# Approximate values from a learned model for real and hypothetical materials (not first-principles results)

[ML-r2SCAN] Be18Si5C14 (P-4m2, tetragonal): heat of formation = -0.2 eV atom⁻¹
[ML-r2SCAN+rVV10] ruthenium (0001) deposited on V-terminated vanadium diboride (0001) (remark: this method failed a lab check): reversible work per unit area to separate the interface into two free surfaces = 6.1 J/m²
[ML-r2SCAN+rVV10 with HSE06 band edges] chalcopyrite InGaAs2, point defect Mg_Ga (remark: further charges may be stable): acceptor level (0/-) above E_v = 0.0 eV
[ML-r2SCAN] FeNi9Zn2 (P-3m1): estimated band-gap energy = 0.0 eV
[ML-r2SCAN] Sc2Ni3Si2 (Pbam), (211) surface: r²SCAN adsorption energy of O = -2.4 eV
[ML-r2SCAN+rVV10] SrAgSbSe3 (P21/m): heat of formation = -0.9 eV atom⁻¹
[ML-r2SCAN] Sc2CoGe2 (P4/mbm): heat of formation = -0.7 eV atom⁻¹
[ML-r2SCAN] YFe5CoNi3Si4 (P3m1, trigonal), (0001) slab: vacuum work function = 3.0 eV